Approximate values from a learned model:

ML-r²SCAN predicts that the Mn₃Hf–a-SiO₂ interface (remark: a learned potential made the glass; this method failed a lab check) has an EWF of 3.90 eV. ML-r²SCAN gives ScSi on AlSb(001) an interfacial energy of 0.51 J m-2. ML-r2SCAN+rVV10 with HSE06 band edges predicts that Ag(111) on top of PbWO₄(101) (scheelite type) has an n-SBH of 1.95 eV. ML-r2SCAN+rVV10 gives bilayer Bi2Te2S (remark: this method failed a lab check) a separation energy per unit area of 0.289 J m-2.